Estimated by a model fitted to DFT

alpha-quartz SiO2 (P3221), B on Si's site next to P on O's site / ML-HSE / E<sub>b</sub> (isolated defects minus complex) for (B<sub>Si</sub>-P<sub>O</sub>)<sup>4+</sup> formed from B<sub>Si</sub><sup>+</sup> + P<sub>O</sub><sup>3+</sup> 5.32 eV
β-SiC, pair made of sodium substituting for carbon and antisite silicon on the carbon sublattice / ML-estimated HSE / E<sub>b</sub> (isolated defects minus complex) for (Na<sub>C</sub>-Si<sub>C</sub>)<sup>+</sup> formed from Na<sub>C</sub><sup>+</sup> + Si<sub>C</sub><sup>0</sup> 1.02 eV
β-Ga<sub>2</sub>O<sub>3</sub>, pair made of zirconium substituting for gallium and zirconium substituting for gallium / ML-predicted HSE / E<sub>b</sub> (isolated defects minus complex) for (Zr<sub>Ga</sub>-Zr<sub>Ga</sub>)<sup>2+</sup> formed from Zr<sub>Ga</sub><sup>+</sup> + Zr<sub>Ga</sub><sup>+</sup> -0.31 eV
zinc-blende SiGe, pair made of gallium substituting for silicon and indium substituting for silicon, an ordered alloy / estimated HSE / E<sub>b</sub> (isolated defects minus complex) for neutral pair from neutral constituents -0.08 eV
cubic Y<sub>2</sub>O<sub>3</sub> (Ia-3, no. 206), pair made of an oxygen vacancy and the copper interstitial / ML-estimated HSE / E<sub>b</sub> (isolated defects minus complex) for (V<sub>O</sub>-Cu<sub>i</sub>)<sup>2+</sup> formed from V<sub>O</sub><sup>+</sup> + Cu<sub>i</sub><sup>+</sup> 0.22 eV
zinc-blende GaSb (F-43m), As on Sb's site next to interstitial Li / ML-HSE / E<sub>b</sub> (isolated defects minus complex) for (As<sub>Sb</sub>-Li<sub>i</sub>)<sup>+</sup> formed from As<sub>Sb</sub><sup>0</sup> + Li<sub>i</sub><sup>+</sup> -0.03 eV
monoclinic HfO<sub>2</sub> (P2<sub>1</sub>/c, no. 14), pair made of cadmium substituting for hafnium and niobium substituting for hafnium / ML-estimated HSE / E<sub>b</sub> (isolated defects minus complex) for (Cd<sub>Hf</sub>-Nb<sub>Hf</sub>)<sup>+</sup> formed from Cd<sub>Hf</sub><sup>0</sup> + Nb<sub>Hf</sub><sup>+</sup> 0.23 eV
α-SnO (P4/nmm), Cu on Sn's site next to interstitial vanadium (V, which isn't a vacancy) / ML-predicted HSE / E<sub>b</sub> (isolated defects minus complex) for (Cu<sub>Sn</sub>-vanadium<sub>i</sub>)<sup>2+</sup> formed from Cu<sub>Sn</sub><sup>-</sup> + vanadium<sub>i</sub><sup>3+</sup> 1.5 eV
InP, pair made of arsenic substituting for indium and silicon substituting for indium / surrogate HSE / E<sub>b</sub> (isolated defects minus complex) for (As<sub>In</sub>-Si<sub>In</sub>)<sup>+</sup> formed from As<sub>In</sub><sup>0</sup> + Si<sub>In</sub><sup>+</sup> 0.19 eV
Ge, pair made of a tellurium substitutional and a zinc substitutional / estimated HSE / E<sub>b</sub> (isolated defects minus complex) for E<sub>F</sub> at the VBM 1.45 eV
bixbyite In<sub>2</sub>O<sub>3</sub>, pair made of germanium substituting for indium and germanium substituting for indium / estimated HSE / E<sub>b</sub> (isolated defects minus complex) for (Ge<sub>In</sub>-Ge<sub>In</sub>)<sup>2+</sup> formed from Ge<sub>In</sub><sup>+</sup> + Ge<sub>In</sub><sup>+</sup> -0.3 eV
beta-Si3N4 (P63/m), In on Si's site next to S on N's site / ML-HSE / E<sub>b</sub> (isolated defects minus complex) for E<sub>F</sub> at midgap 0.9 eV
zinc-blende GaAs (F-43m), O on As's site next to interstitial Li / surrogate HSE / E<sub>b</sub> (isolated defects minus complex) for neutral pair from neutral constituents 1.33 eV
AlN, pair made of carbon substituting for aluminum and sulfur substituting for nitrogen / estimated HSE / E<sub>b</sub> (isolated defects minus complex) for neutral pair from neutral constituents 3.6 eV
hexagonal GeO<sub>2</sub>, pair made of phosphorus substituting for oxygen and tin substituting for germanium / surrogate HSE / E<sub>b</sub> (isolated defects minus complex) for (P<sub>O</sub>-Sn<sub>Ge</sub>)<sup>-</sup> formed from P<sub>O</sub><sup>-</sup> + Sn<sub>Ge</sub><sup>0</sup> 0.52 eV
zinc-blende ZnS, pair made of the carbon interstitial and the lithium interstitial / surrogate HSE / E<sub>b</sub> (isolated defects minus complex) for neutral pair from neutral constituents 2.08 eV
monoclinic ZrO<sub>2</sub>, pair made of silver substituting for zirconium and aluminum substituting for zirconium / ML-HSE / E<sub>b</sub> (isolated defects minus complex) for (Ag<sub>Zr</sub>-Al<sub>Zr</sub>)<sup>2-</sup> formed from Ag<sub>Zr</sub><sup>-</sup> + Al<sub>Zr</sub><sup>-</sup> 0.84 eV
molybdenite (MoS<sub>2</sub>) (P6<sub>3</sub>/mmc, no. 194), pair made of beryllium substituting for molybdenum and nitrogen substituting for sulfur / ML-predicted HSE / E<sub>b</sub> (isolated defects minus complex) for neutral pair from neutral constituents 0.38 eV
tungstenite (WS<sub>2</sub>) (P6<sub>3</sub>/mmc, no. 194), pair made of scandium substituting for tungsten and the lithium interstitial / ML-estimated HSE / E<sub>b</sub> (isolated defects minus complex) for neutral pair from neutral constituents 2.13 eV
GaN, pair made of the vanadium interstitial and the vanadium interstitial / ML-estimated HSE / E<sub>b</sub> (isolated defects minus complex) for (vanadium<sub>i</sub>-vanadium<sub>i</sub>)<sup>0</sup> formed from vanadium<sub>i</sub><sup>0</sup> + vanadium<sub>i</sub><sup>0</sup> 1.74 eV
zircon (ZrSiO<sub>4</sub>), pair made of arsenic substituting for silicon and a silicon vacancy / surrogate HSE / E<sub>b</sub> (isolated defects minus complex) for (As<sub>Si</sub>-V<sub>Si</sub>)<sup>5-</sup> formed from As<sub>Si</sub><sup>-</sup> + V<sub>Si</sub><sup>4-</sup> -0.77 eV
BN (F-43m, no. 216), pair made of gallium substituting for boron and tungsten substituting for boron / estimated HSE / E<sub>b</sub> (isolated defects minus complex) for (Ga<sub>B</sub>-W<sub>B</sub>)<sup>-</sup> formed from Ga<sub>B</sub><sup>0</sup> + W<sub>B</sub><sup>-</sup> 0.69 eV
HfZrO4 (Pc), As on Zr's site next to Be on Hf's site, an ordered alloy / ML-predicted HSE / E<sub>b</sub> (isolated defects minus complex) for (As<sub>Zr</sub>-Be<sub>Hf</sub>)<sup>5-</sup> formed from As<sub>Zr</sub><sup>3-</sup> + Be<sub>Hf</sub><sup>2-</sup> -0.24 eV
cubic Sc<sub>2</sub>O<sub>3</sub>, pair made of selenium substituting for oxygen and the lithium interstitial / surrogate HSE / E<sub>b</sub> (isolated defects minus complex) for (Se<sub>O</sub>-Li<sub>i</sub>)<sup>5+</sup> formed from Se<sub>O</sub><sup>4+</sup> + Li<sub>i</sub><sup>+</sup> -0.61 eV